Neural-network predictions for materials that may not exist (not calculations).

Os$_{3}$Al$_{2}$B (P4$_{1}$32, No. 213), (110)-oriented surface / ML-DFT (r2SCAN) / vacuum work function 4.78 eV
scandium(0001)–Li-terminated γ-LiAlO2-structured lithium aluminate (101) interface / ML-r²SCAN+rVV10 (remark: this method failed a lab check) / ideal work of separation (W$_{sep}$) 1.44 J/m²
TaIr3 on 3C-SiC(110) / ML-r²SCAN with HSE06 band edges (remark: this method failed a lab check) / Schottky barrier height for electrons 0.76 eV
LiAlSe2 (I-42m) / ML-r²SCAN and r²SCAN+rVV10 / static dielectric constant κ 6.9
LaGaO3/KSbO3 on PbSnO3(001) / an ML model of a dielectric-dependent hybrid + spin-orbit coupling (remark: this method failed a lab check) / valence band offset ΔE$_{v}$ (positive if lower in KSbO$_{3}$) 0.16 eV
Al (P6$_{3}$/mmc, No. 194), dilute Cu impurity / ML-DFT (r2SCAN) / enthalpy of dissolution of the solute from its elemental form -0.01 eV
non-crystalline S-Ga-Si-Ge (23 at.% Ga, 14 at.% Si and 12 at.% Ge, balance S) / ML-hybrid DFT (HSE06) (remark: a learned potential made the glass) / estimated band gap excluding tail states 2.45 eV
Mg3Sc4Al6SiO20 (C2) / ML-r²SCAN+rVV10 / bulk elastic modulus 173 GPa
Ge3OAg4 (Cmmm) / ML-DFT (r2SCAN) / G-modulus 18.3 GPa
TmMn$_{2}$O$_{5}$ (Pbam, No. 55) / ML-r²SCAN+rVV10 / G-modulus 96 GPa
germanium–Ge$_{0.28125}$Si$_{0.71875}$ heterointerface, strained to Si$_{0.25}$Ge$_{0.75}$ (110) / ML-HSE06 + spin-orbit coupling (remark: this method failed a lab check) / valence band offset ΔE$_{v}$ (positive if lower in Si$_{0.71875}$Ge$_{0.28125}$) 0.55 eV
Rb$_{8}$Sc$_{8}$As$_{8}$Br$_{7}$ClO$_{32}$ (P$\bar{1}$, No. 2) / ML-DFT (r2SCAN) / effective mass (holes) 14.5 m_e
C$_{4}$H$_{10}$ClNO$_{3}$ (P2$_{1}$, No. 4) / ML-r²SCAN+rVV10 / effective mass (holes) 10.4 m_e
Ca$_{2}$TiTcO$_{6}$ (P2$_{1}$/c, No. 14) / ML-DFT (r2SCAN) / electron effective mass m* 0.88 m_e
CaNb$_{2}$O$_{4}$(010)/magnesium(0001) interface / ML-r²SCAN+rVV10 (remark: this method failed a lab check) / separation work 0.78 J/m²
Rb$_{2}$MgH$_{2}$F$_{2}$ (I4/mmm, No. 139) / ML-DFT (r2SCAN) / electron effective mass m* 0.61 m_e
K2Ta2Hg6AuO10 (C2/m) / ML-r²SCANh / estimated E$_{gap}$ 1.91 eV
a-SiO$_{2}$/Ga$_{2}$AsP stack / ML-r²SCAN with hybrid band edges (remark: a learned potential made the glass; this method failed a lab check) / conduction band offset (CBO, SiO$_{2}$ relative to Ga$_{2}$AsP) 3.49 eV
strontium metaniobate (010) grown on cesium peroxide (011) / ML-r²SCAN+rVV10 with HSE06 band edges / valence band offset ΔE$_{v}$ (positive if lower in CsO) -3.56 eV
Cd$_{2}$SnGeP$_{4}$ (I$\bar{4}$, No. 82), Al-for-Ge substitution / ML-r²SCAN with HSE06 band edges (remark: further charges may be stable) / (+1/0) defect level above the top of the valence band 0.01 eV
Ga$_{5}$P$_{3}$Se$_{3}$ (Pmm2, No. 25), Se self-interstitial, at the allowed chemical potentials that minimize its formation energy / ML-r²SCAN with HSE06 band edges (remark: further charges may be stable) / midgap formation energy 2.46 eV
Sc$_{6}$TeO$_{12}$ (R$\bar{3}$, No. 148), Sc-site vacancy / ML-hybrid DFT (HSE06) (remark: further charges may be stable) / (0/-1) defect level above the top of the valence band 1.81 eV
SrSc$_{2}$Se$_{4}$ (I$\bar{4}$, No. 82) / ML-DFT (r2SCAN) / isotropic average of the lattice thermal conductivity tensor at 300 K without isotopic disorder (phonon Boltzmann equation, r2SCAN meta-GGA) 0.93 W/mK
amorphous Mo56Al44 oxide / ML-r²SCAN+rVV10 (remark: a learned potential made the glass) / ΔE$_{f}$ -2.62 eV/atom
amorphous SiO$_{2}$–HfO$_{2}$ dielectric stack incorporating a layer of Li–Mg–O with cation fractions of 75% Li and 25% Mg / ML-DFT (r2SCAN) (remark: a learned potential made the glass; this method failed a lab check; the HfO2 is largely crystalline) / threshold voltage shift -0.750 V
Ca$_{3}$Mn$_{2}$B$_{6}$O$_{16}$ (P$\bar{1}$, No. 2) / ML-hybrid DFT (HSE06) / electronic contribution to the dielectric constant 3.72
non-crystalline yttrium zirconium oxide (Y$_{0.97}$Zr$_{0.03}$O$_{1.515}$) / ML-r²SCAN with HSE06's shift (remark: a learned potential made the glass; this method failed a lab check) / estimated Tauc bandgap E$_{g}$ 5.16 eV
NaDyO$_{2}$ (Fd$\bar{3}$m, No. 227) / ML-r²SCAN+rVV10 / electron effective mass m* 0.55 m_e
Ag2WSe4 (I-42m) / ML-DFT (r2SCAN) / estimated E$_{gap}$ 1.20 eV
La12Hf2Te9S3 (R-3m) / ML-DFT (PBEsol) / estimated E$_{gap}$ 0.00 eV
zinc gallate (110) grown on rhombohedral alumina(01$\bar{1}$2) / ML-r²SCAN+rVV10 with HSE06 band edges / valence band offset ΔE$_{v}$ (positive if lower in Al$_{2}$O$_{3}$) 0.13 eV
Nb$_{2}$O(PO$_{4}$)$_{2}$ (P$\bar{1}$, No. 2) / ML-DFT (r2SCAN) / static dielectric constant κ 10.2